formula, space group, case, theory, remark, result
Ag3 Bi6 Ho18 Ni2 P4, "Pm, No. 6", "neutral bismuth monovacancy (V_Bi), Bi-rich", ML-DFT-r2SCAN, -, defect formation energy 3.65 eV
glassy Sc41Ga13Se32S14, -, -, ML-r2SCAN+D3, a learned potential made the glass, estimated E_gap (excl. tail states) 2.34 eV
glassy (HfO2)0.448(TiO2)0.402(Nb2O5)0.149, -, -, ML-r2SCAN with HSE06's shift, a learned potential made the glass; this method failed a lab check, estimated E_g (Tauc) 4.19 eV
C12H11CdN5O6, "P-1, No. 2", -, ML-r2SCAN+rVV10, -, hole mass 11.6 m0